All values below are estimates from a machine-learned model of what the named method would give, not calculations or measurements. Some random noise has been added.

The ML-HSE06 result for the neutral-pair binding energy (positive when the pair is more stable than its separate neutral parts) of F at a site normally held by Se next to the F adatom in monolayer MoSe2 is 1.7 eV.
When the nearest-neighbour configuration of P substituting for Te and a single Si atom replacing Te in zinc-blende CdTe is treated with ML-HSE06, the neutral-pair binding energy is 0.11 eV.
For Au at an interstitial site with Mo at an interstitial site as its nearest neighbour in Y2O3 (Ia-3), ML-HSE06 gives the pair binding energy (energy of the isolated neutral defects minus that of the neutral pair) as 3.2 eV.
With ML-HSE06, the pair binding energy for Pt at an interstitial site immediately neighbouring Zr occupying one Si site in β-Si3N4 (remark: all defects neutral) is 1.15 eV.
Going by ML-HSE06, the neutral-pair binding energy for cuprite Cu2O containing Mg substituting for Cu and a single Te atom replacing O as nearest neighbours should be -0.5 eV.
Evaluating the pair binding energy (neutral charge states, negative if unbound) for Cr at an interstitial site with the Hf_i defect as its nearest neighbour in wurtzite GaN with ML-HSE06 gives 1.5 eV.
Turning to Li at an interstitial site next to Mo on the Ca sublattice in fluorite CaF2, the ML-HSE06 binding energy (energy released when two neutral defects form a neutral pair) amounts to 0.6 eV.
The short answer is that the ML-HSE06 pair stabilization energy (energy saved by combining two neutral defects into a neutral complex) for one Fe atom in an interstitial position as a nearest neighbour of one Ti atom in an interstitial position in θ-Al2O3 is about 2.5 eV.
Q: What is the ML-HSE06 neutral-state binding energy for a complex of the Fe interstitial and the Ba-on-Mo substitution at nearest-neighbour separation in bulk 2H-MoS2? A: 1.4 eV.
With the ML-HSE06 functional, the binding energy (drop in energy from two distant neutral defects to one neutral pair) for the 1NN complex of an extra Sc atom between lattice sites with an extra Pd atom between lattice sites in GaP works out to about 1.09 eV.
If ML-HSE06 is used for the first-neighbour pair formed by one Cu atom in place of a host Zr atom and the Se-on-O substitution in zircon, ZrSiO4, the resulting association energy (energy released on pairing, with all species neutral) is 2.4 eV.
At the ML-HSE06 level, the association energy (energy released on pairing, with all species neutral) for substitutional Sr on the Mo site with P at a site normally held by Se as its nearest neighbour in monolayer MoSe2 is about 0.23 eV.
With the ML-HSE06 functional, the defect-defect binding energy for the Al-on-Mg substitution and the Cu interstitial side by side in MgO (Fm-3m) (remark: all defects neutral) works out to 1.2 eV.
